Q: What does ML-DFT (r2SCAN) give for the a-SiO2/a-HfO2 heterostructure with a ternary oxide interlayer of 75 cation% Eu and 25 cation% Sc (remark: a learned potential made the glass; this method failed a lab check; the HfO2 is largely crystalline)?
A: The threshold voltage shift is -0.346 V.